ML estimates:

compound & symmetry & case & functional & remark & result \\
\hline
LaY0.25Al0.75O3/BaGe0.5Zr0.5O3 heterojunction (substrate: SrSnO3(001)) & - & - & an ML model of a dielectric-dependent hybrid+SOC & this method failed a lab check & barrier height for holes going from the first layer to the second layer 0.28 eV \\
orthorhombic KNb3O12Te2 & #57 & - & ML-r²SCAN & - & effective hole mass 5.1 m0 \\
a-ITZO (Zn:In:Sn = 49:36:15) & - & - & ML-r2SCAN+rVV10 & a learned potential made the glass & E-modulus 106 GPa \\
amorphous Au50La50 oxide & - & - & ML-r²SCAN & a learned potential made the glass & zero-frequency dielectric constant 19.3 \\
monoclinic Ba2TlF5 & #8 & - & ML-r2SCAN+rVV10 & without LO-TO splitting & highest optical phonon frequency at Γ 312 cm-1 \\
orthorhombic Mg2SiO4 & #62 & aluminum-on-magnesium substitution, at the chemical potential limit most favorable to the defect & ML-r2SCAN with HSE06 band edges & further charges may be stable & energy of defect formation with the Fermi level at the gap centre -0.24 eV \\
monoclinic C8H5F & #4 & - & ML-r2SCAN+rVV10 and HSE06 & - & high-frequency dielectric constant 3.10 \\
amorphous SiO2/HfO2 gate stack with 10.9×10¹⁴ cations/cm² in its 50% Ac–50% Sr oxide dipole layer & - & - & ML-r²SCAN & a learned potential made the glass; this method failed a lab check; the HfO2 is largely crystalline & shift in threshold voltage -0.920 V \\